# Machine-learning estimates for real and hypothetical materials (not calculations)

With ML-HSE06, we obtain for amorphous Ge21Te10S69 (remark: a learned potential made the glass) an estimated band gap excluding tail states of 2.70 eV.
Calculations on silicon titanium tantalum oxynitride glass (Ti/(Si+Ti+Ta) = 0.21, Ta/(Si+Ti+Ta) = 0.2, N/(N+O) = 0.29) with ML-HSE06 (remark: a learned potential made the glass) yield an estimated Eg including tail states of 3.15 eV.